Formula  Symmetry  Method  Remark  Result
InSb0.0625As0.9375/Ge0.03125Si0.96875, strained to Si0.9375Ge0.0625 (110)  -  ML-HSE06+SOC  this method failed a lab check  conduction band offset Ec(Si0.96875Ge0.03125) − Ec(InAs0.9375Sb0.0625) 0.48 eV
Cd3Be2O5  P21/c  ML-G0W0 with spin-orbit coupling  -  estimated Eg 2.52 eV
Na6Mg3In3Sn10  P2/m  ML-r²SCAN+rVV10  -  bulk modulus B 34.0 GPa
LaIrPdAs2  P4/nmm  ML-DFT-r2SCAN  -  estimated Eg 0.00 eV